formula, space group, system, theory, remark, result
Ag2SiGeS4, Pmn21, Al_Ge, ML-r2SCAN with HSE06 band edges, further charges may be stable, E(0/-) - E_VBM 1.57 eV
Ca2SnS4, Pbam, -, "ML-r2SCAN+rVV10, quasi-harmonic to first order", -, average linear CTE at 300 K (r2SCAN) 13.3 10⁻⁶/K